Approximate values: calculated results with some random noise added.

At the approximate HSE06 level, the ΔE vs. main interface site (Si site, Si0.75Ge0.25 atomic layer 1) for In_Ge or In_Si at the Si0.75Ge0.25/Si(110) interface (1.19×10¹⁴ cm⁻²) (remark: the alloy is an ordered stand-in) is 0.01 eV.
Evaluating the solute segregation energy at the strongest trapping site for Tc in Ti at 850 K with approximate r²SCAN gives about -1.29 eV.
If you need the energy of the interstitial configuration in the interior of silicon, measured from the primary interface site for O as an interstitial at the interface of Si on Si0.75Ge0.25(001) (1.66×10¹⁴ per cm²) (remark: the alloy is an ordered stand-in; a nearly equal site gives another shift), approximate HSE06 gives about 0.01 eV.
For a complex of a hydrogen interstitial defect and a beryllium atom occupying a gallium lattice site in zinc blende gallium arsenide (F-43m, no. 216), the binding energy for neutral pair from neutral constituents (energy cost of separating the pair) expected from approximate HSE06 is about 1.9 eV.
The short answer is that the approximate r²SCAN energy change on moving the impurity from the main interface site to a lattice site in the fifth silicon atomic layer for S_Ge or S_Si at the Si0.75Ge0.25/Si(110) interface (1.19×10¹⁴ cm⁻²) (remark: the alloy is an ordered stand-in) is 0.10 eV.
Approximate r2SCAN+rVV10 unrelaxed work of separation W_sep for monolayer arsenene on TaC(100): about 0.77 J/m².
If approximate r²SCAN is used for a substitutional Sb impurity (Ge or Si site) at the Ge-on-Si(001) interface (1.69×10¹⁴ cm⁻²), the resulting segregation energy from bulk Si is 0.1 eV.
The table lists the approximate HSE06 metastable (+2/+1) double donor level below the conduction band for a complex of a silicon atom occupying a hafnium lattice site and a nitrogen atom occupying an oxygen lattice site in HfZrO4 (HZO) (Pc, no. 7, compositionally ordered alloy) as about 3.4 eV.
For F on O's site next to a vacancy of O in cubic Y2O3 (Ia-3), approximate HSE06 gives the binding energy for neutral pair from neutral constituents (energy cost of separating the pair) as -0.18 eV.
Approximate r²SCAN predicts the highest saddle-point energy for solute jumps for diffusion of titanium-site palladium via titanium vacancies in rock salt titanium carbide (remark: The search reached its limit of time before it had tried every likely hop, so a lower path is likelier than usual; The C atoms round a vacancy of Ti can bond to each other in many ways, of which a search meets only some) to be about 4.5 eV.
